{"formula": "β-Al0.75In0.5Ga0.75O3/β-AlIn0.25Ga0.75O3 heterojunction grown on β-Al2O3(010)", "xc": "an ML model of a dielectric-dependent hybrid + SOC", "remark": "this method failed a lab check", "valence band offset of β-Al0.75In0.5Ga0.75O3 with respect to β-AlIn0.25Ga0.75O3 [eV]": 0.20}
{"formula": "KTa0.25Nb0.75O3/KTaO3 heterojunction grown on LaAl0.25Sc0.75O3(001)", "xc": "an ML model of a dielectric-dependent hybrid + SOC", "remark": "this method failed a lab check", "valence band offset of KTa0.25Nb0.75O3 with respect to KTaO3 [eV]": 0.16}
{"formula": "β-Al1.5In0.25Ga0.25O3/β-Al0.25In0.25Ga1.5O3 heterojunction grown on β-Ga2O3(010)", "xc": "an ML model of a dielectric-dependent hybrid + SOC", "remark": "this method failed a lab check", "valence band offset of β-Al1.5In0.25Ga0.25O3 with respect to β-Al0.25In0.25Ga1.5O3 [eV]": -0.20}
{"formula": "K0.5Ag0.5NbO3/BaTiO3 heterojunction grown on SrHf0.25Ti0.75O3(001)", "xc": "an ML model of a dielectric-dependent hybrid + SOC", "remark": "this method failed a lab check", "valence band offset of K0.5Ag0.5NbO3 with respect to BaTiO3 [eV]": 0.10}
{"formula": "BaHf0.5Ge0.5O3/Ba0.5Pb0.5Sn0.5Ti0.5O3 heterojunction grown on CaZrO3(001)", "xc": "an ML model of a dielectric-dependent hybrid + SOC", "remark": "this method failed a lab check", "valence band offset of BaHf0.5Ge0.5O3 with respect to Ba0.5Pb0.5Sn0.5Ti0.5O3 [eV]": -0.72}
{"formula": "AgTaO3/PbSnO3 heterojunction grown on PbSnO3(001)", "xc": "an ML model of a dielectric-dependent hybrid + SOC", "remark": "this method failed a lab check", "valence band offset of AgTaO3 with respect to PbSnO3 [eV]": 0.01}
{"formula": "La0.5Y0.5ScO3/SrHf0.5Ti0.5O3 heterojunction grown on CaTiO3(001)", "xc": "an ML model of a dielectric-dependent hybrid + SOC", "remark": "this method failed a lab check", "valence band offset of La0.5Y0.5ScO3 with respect to SrHf0.5Ti0.5O3 [eV]": 0.33}
{"formula": "β-Al1.5In0.25Ga0.25O3/β-Al1.25In0.25Ga0.5O3 on β-Al0.25Ga1.75O3(001)", "xc": "an ML model of a dielectric-dependent hybrid + SOC", "remark": "this method failed a lab check", "valence band offset of β-Al1.5In0.25Ga0.25O3 with respect to β-Al1.25In0.25Ga0.5O3 [eV]": -0.08}